Estimated by a model fitted to DFT

estimated HSE06 gives a complex of a C_Hf substitution and tin at a hafnium site in monoclinic HfO2 a binding energy for C_Hf(+2) + Sn_Hf(0) → C_Hf–Sn_Hf(+2) of 0.5 eV.